These calculated values have been blurred a little, so none is exact.

Turning to a substitutional C impurity at the O site neighboring a substitutional Fe impurity at the Ga site in monoclinic Ga₂O₃, the approximate HSE06 (+1/0) charge transition level above the VBM amounts to 2.46 eV.
For C on N's site next to Hf on Si's site in beta-Si3N4 (P63/m) (remark: some electrons of C_N–Hf_Si(-2) may be the host's own), approximate r²SCAN gives the (-1/-2) charge transition level above the VBM as about 4.8 eV.
Estimated (-1/-2) charge transition level above the VBM for Al on Si's site next to B on Si's site in β-Si3N4 (P63/m) (approximate PBE0): 1.95 eV.
This section concerns a substitutional N impurity at the O site neighboring a substitutional Si impurity at the Hf site in monoclinic ordered Hf₀.₅Zr₀.₅O₂ (Pc, ordered alloy structure) (remark: N_O–Si_Hf(+7) may not be converged; N_O–Si_Hf(+5) has rearranged away from the named sites; N_O–Si_Hf(+5) may not be converged), whose (+7/+5) charge transition level above the VBM in approximate r²SCAN is about -0.2 eV.
